## CaMg2(CO3)3 (No. 9), 300 K
ML-DFT (r2SCAN) results
isotopically pure lattice thermal conductivity: 2.48 W/(m K)

## Cs2CdPb (No. 63), 300 K
ML-DFT (r2SCAN) results
isotopically pure lattice thermal conductivity: 0.40 W/(m K)

## LiMg4Ru2H13 (P63/mmc), temperature: 300
ML-DFT (r2SCAN) results
mean lattice thermal conductivity with one isotope of each element at 300 K by the Boltzmann equation in r2SCAN: 4.6 W/(m K)

## CaPdVO5 (No. 2)
ML-DFT (r2SCAN) results
mean lattice thermal conductivity with one isotope of each element at 300 K by the Boltzmann equation in r2SCAN: 3.9 W/(m K)

## ZnHfN2 (No. 12)
ML-DFT (r2SCAN) results
mean lattice thermal conductivity with one isotope of each element at 300 K by the Boltzmann equation in r2SCAN: 6.8 W/(m K)

## Ge7TiO16 (No. 2), 300 K
ML-DFT (r2SCAN) results
isotopically pure lattice thermal conductivity: 22.5 W/(m K)

## SnPd2O6 (No. 15)
ML-DFT (r2SCAN) results
mean lattice thermal conductivity with one isotope of each element at 300 K by the Boltzmann equation in r2SCAN: 30.4 W/(m K)

## Na2AcScTe4 (No. 139)
ML-r2SCAN+rVV10 results
mean lattice thermal conductivity with one isotope of each element at 300 K by the Boltzmann equation in r2SCAN: 1.46 W/(m K)